Sr4Mg2In4PN7 (No. 148)
functional: ML-PBEsol
density ρ: 5.44 g/cm3